Note: every value here is a machine-learned estimate of the named method's result; none was calculated or measured. Some random noise has been added.

Using ML-r2SCAN+rVV10, we find that the separation energy per unit area (after relaxation, impurity kept on the side that minimizes the energy) for the interface between Pb(001) and Sn-ended 211 MAX-type Zr2SnC(0001) containing 4.4e14 Zr atoms per square centimetre (remark: this method has passed no lab check, and failed one on pairs that react) is 2.1 J/m2.
For an adsorbed Mn atom immediately neighbouring an added Ti atom on top of the layer in monolayer WSe2 (remark: all defects neutral), we find the ML-HSE06 defect-pair binding energy to be about 3.2 eV.
Property: relaxed interfacial work of separation; system: In(101) in contact with fluorite-type NiSi2(110) across an interface containing Cl at 0.60 monolayer coverage (remark: not checked against measurements); ML-r2SCAN value: 0.5 J/m².
Question: For an interface between amorphous Zr0.9Y0.1O1.95 and Si(001) containing In on a host lattice site (remark: an idealized interface; a learned potential made the glass), what is the solute segregation energy (energy with the dopant at its preferred interface site less that with it in the semiconductor) in ML-r2SCAN? Answer: 0.00 eV.
The ML-r2SCAN value of the relaxed work of adhesion for Zr-ended aluminium diboride-type ZrB2(0001) covered first with Cl at 0.69 monolayer coverage and then with Al3Sc(111) (remark: not checked against measurements) is 0.2 J/m².
ML-r2SCAN interfacial dopant segregation energy for an interface between amorphous Dy2O3 and SiGe(001) containing the Pt interstitial (remark: an idealized interface; a learned potential made the glass): -1.86 eV.
Note that the ML-HSE06 pair dissociation energy (energy needed to split the neutral pair into isolated neutral defects) for the nearest-neighbour configuration of the Cl-on-Si substitution and Br occupying one Si site in silicon is 3.2 eV.
